Machine-learning estimates, not calculations

We ran ML-predicted hybrid DFT (HSE06) on the $\mathrm{Ca_{In}}$–$\mathrm{I_{O}}$ complex in c-In$_2$O$_3$ and found that its pair binding energy (positive = bound) for neutral pair from neutral constituents is 2.71 eV.
We ran estimated hybrid DFT (HSE06) on the $\mathrm{N_{Ge}}$–$\mathrm{F_{i}}$ complex in Ge and found that its pair binding energy (positive = bound) for Fermi level in the middle of the gap is 1.06 eV.
When the $\mathrm{In_{Al}}$–$\mathrm{Mn_{Al}}$ complex in AlN is calculated with surrogate hybrid DFT (HSE06) (remark: shallow levels aren't counted), the donor level (1+/0) above E$_v$ is 1.32 eV.
We ran ML-predicted hybrid DFT (HSE06) on Hf on Al's site next to Mn on Al's site in rhombohedral LaAlO3 (space group R-3c) (remark: shallow levels aren't counted) and found that its double donor level (2+/1+) above E$_v$ is 1.62 eV.
We ran ML-predicted DFT (r2SCAN) on As migration by the interstitial mechanism in GaP (space group F-43m) (zinc-blende, charge -1) and found that its migration barrier is 0.86 eV.
We ran estimated hybrid DFT (HSE06) on the $\mathrm{S_{Ge}}$–$\mathrm{Co_{i}}$ complex in zinc-blende Si$_{0.5}$Ge$_{0.5}$ (ordered arrangement of the alloy atoms) and found that its pair binding energy (positive = bound) for $\mathrm{S_{Ge}}^{•}$ + $\mathrm{Co_{i}}^{•}$ → ($\mathrm{S_{Ge}}$-$\mathrm{Co_{i}}$)$^{••}$ is 0.02 eV.
We ran ML-predicted hybrid DFT (HSE06) on the $\mathrm{Te_{Si}}$–$\mathrm{Fe_{i}}$ complex in Si and found that its pair binding energy (positive = bound) for $\mathrm{Te_{Si}}^{×}$ + $\mathrm{Fe_{i}}^{×}$ → ($\mathrm{Te_{Si}}$-$\mathrm{Fe_{i}}$)$^{×}$ is 0.43 eV.
When the $\mathrm{Br_{O}}$–$\mathrm{Si_{O}}$ complex in rutile GeO$_2$ (space group P4$_2$/mnm) is calculated with estimated hybrid DFT (HSE06), the pair binding energy (positive = bound) for $\mathrm{Br_{O}}^{•}$ + $\mathrm{Si_{O}}^{••}$ → ($\mathrm{Br_{O}}$-$\mathrm{Si_{O}}$)$^{•••}$ is 0.1 eV.
We ran ML-predicted hybrid DFT (HSE06) on the $\mathrm{Be_{Si}}$–$\mathrm{P_{Si}}$ complex in alpha-quartz SiO$_2$ (space group P3$_2$21) and found that its pair binding energy (positive = bound) for Fermi level at the conduction band minimum is -0.74 eV.
We ran ML-predicted hybrid DFT (HSE06) on the $\mathrm{Hf_{Ga}}$–$\mathrm{Sc_{Ga}}$ complex in GaN and found that its pair binding energy (positive = bound) for neutral pair from neutral constituents is 0.1 eV.
We ran ML-estimated hybrid DFT (HSE06) on the $\mathrm{Ba_{Zr}}$–$\mathrm{Ni_{Zr}}$ complex in m-ZrO$_2$ and found that its pair binding energy (positive = bound) for $\mathrm{Ba_{Zr}}$′′ + $\mathrm{Ni_{Zr}}$′′ → ($\mathrm{Ba_{Zr}}$-$\mathrm{Ni_{Zr}}$)′′′′ is -0.13 eV.
When Cl on C's site next to Zn on C's site in 4H-SiC (space group P63mc) is calculated with surrogate hybrid DFT (HSE06) (remark: shallow levels aren't counted), the double donor level (2+/1+) above E$_v$ is 0.71 eV.
We ran estimated hybrid DFT (HSE06) on the $\mathrm{Be_{Hf}}$–$\mathrm{Li_{Hf}}$ complex in m-HfO$_2$ (remark: shallow levels aren't counted) and found that its triple acceptor level (2-/3-) above E$_v$ is 1.88 eV.
When B on Mo's site next to Zn on Mo's site in 2H-MoS2 (space group P63/mmc) is calculated with estimated hybrid DFT (HSE06), the pair binding energy (positive = bound) for $\mathrm{B_{Mo}}^{×}$ + $\mathrm{Zn_{Mo}}^{×}$ → ($\mathrm{B_{Mo}}$-$\mathrm{Zn_{Mo}}$)$^{×}$ is 0.92 eV.
We ran ML-estimated hybrid DFT (HSE06) on the $\mathrm{Y_{Ti}}$–$\mathrm{Mn_{i}}$ complex in anatase TiO$_2$ (space group I4$_1$/amd) (remark: shallow levels aren't counted) and found that its double donor level (2+/1+) above E$_v$ is 2.04 eV.
We ran ML-DFT (r2SCAN) on Ru migration by the interstitial mechanism in BN (space group P63/mmc) (hexagonal, charge +2) and found that its migration barrier is 0.65 eV.
When the $\mathrm{Cd_{Al}}$–$\mathrm{K_{i}}$ complex in α-Al$_2$O$_3$ is calculated with estimated hybrid DFT (HSE06), the pair binding energy (positive = bound) for $\mathrm{Cd_{Al}}$′ + $\mathrm{K_{i}}$′ → ($\mathrm{Cd_{Al}}$-$\mathrm{K_{i}}$)′′ is 0.61 eV.
We ran ML-hybrid DFT (HSE06) on Ba on W's site next to Re on W's site in 2H-WS2 (space group P63/mmc) and found that its pair binding energy (positive = bound) for $\mathrm{Ba_{W}}$′ + $\mathrm{Re_{W}}^{•}$ → ($\mathrm{Ba_{W}}$-$\mathrm{Re_{W}}$)$^{×}$ is 0.79 eV.
When $\mathrm{Zr_{i}}$ migration in orthorhombic Si$_2$N$_2$O (space group Cmc2$_1$) (net charge 0) is calculated with ML-estimated DFT (r2SCAN), the migration barrier is 1.09 eV.
When the $\mathrm{W_{Ga}}$–$\mathrm{W_{Ga}}$ complex in beta-Ga$_2$O$_3$ is calculated with ML-hybrid DFT (HSE06), the pair binding energy (positive = bound) for $\mathrm{W_{Ga}}^{×}$ + $\mathrm{W_{Ga}}^{•}$ → ($\mathrm{W_{Ga}}$-$\mathrm{W_{Ga}}$)$^{•}$ is 0.2 eV.
When $\mathrm{Vac_{O}}$-mediated $\mathrm{C_{O}}$ diffusion in ZnO (doubly negative) is calculated with surrogate hybrid DFT (HSE06), the migration barrier is 2.81 eV.
We ran ML-predicted hybrid DFT (HSE06) on Ti on Mg's site next to Ti on Mg's site in MgO (space group Fm-3m) (remark: shallow levels aren't counted) and found that its transition level (4+/3+) above E$_v$ is 2.11 eV.
When the $\mathrm{O_{Se}}$–$\mathrm{K_{i}}$ complex in 2H-WSe$_2$ (space group P6$_3$/mmc) is calculated with ML-hybrid DFT (HSE06), the pair binding energy (positive = bound) for $\mathrm{O_{Se}}^{×}$ + $\mathrm{K_{i}}^{•}$ → ($\mathrm{O_{Se}}$-$\mathrm{K_{i}}$)$^{•}$ is 0.11 eV.
When the $\mathrm{B_{Si}}$–$\mathrm{S_{O}}$ complex in tetragonal HfSiO$_4$ (space group I4$_1$/amd) is calculated with estimated hybrid DFT (HSE06) (remark: shallow levels aren't counted), the transition level (5+/3+) above E$_v$ is 0.29 eV.
When the $\mathrm{Ba_{Si}}$–$\mathrm{Te_{N}}$ complex in β-Si$_3$N$_4$ is calculated with ML-predicted hybrid DFT (HSE06) (remark: shallow levels aren't counted), the acceptor ionization energy (0/1-) is 2.34 eV.
When Te on O's site next to interstitial N in cubic Sc2O3 (space group Ia-3) is calculated with ML-hybrid DFT (HSE06), the pair binding energy (positive = bound) for $\mathrm{Te_{O}}^{×}$ + $\mathrm{N_{i}}$′ → ($\mathrm{Te_{O}}$-$\mathrm{N_{i}}$)′ is 0.55 eV.
When the $\mathrm{Li_{Cu}}$–$\mathrm{Vac_{Cu}}$ complex in cuprite Cu$_2$O is calculated with surrogate hybrid DFT (HSE06), the pair binding energy (positive = bound) for neutral pair from neutral constituents is 0.19 eV.
We ran estimated hybrid DFT (HSE06) on the $\mathrm{Ga_{Zn}}$–$\mathrm{La_{Zn}}$ complex in monoclinic InGaZnO$_4$ (space group P2/m) (ordered arrangement of the alloy atoms) and found that its pair binding energy (positive = bound) for Fermi level at the conduction band minimum is -0.26 eV.
When the $\mathrm{Cu_{Ga}}$–$\mathrm{Mg_{Ga}}$ complex in GaAs is calculated with surrogate hybrid DFT (HSE06), the pair binding energy (positive = bound) for neutral pair from neutral constituents is 0.16 eV.
We ran surrogate hybrid DFT (HSE06) on the $\mathrm{Al_{Hf}}$–$\mathrm{Vac_{O}}$ complex in monoclinic ordered Hf$_{0.5}$Zr$_{0.5}$O$_2$ (space group Pc) (ordered arrangement of the alloy atoms) and found that its pair binding energy (positive = bound) for neutral pair from neutral constituents is 3.54 eV.
We ran ML-DFT (r2SCAN) on Sb migration by the vacancy mechanism in Ru (space group P63/mmc) (hcp, on Ru's site, paired with a vacancy of Ru) and found that its migration barrier is 2.44 eV.
When Cl on Te's site next to Mo on Cd's site in zinc-blende CdTe (space group F-43m) is calculated with estimated hybrid DFT (HSE06) (remark: shallow levels aren't counted), the donor level (1+/0) above E$_v$ is 1.47 eV.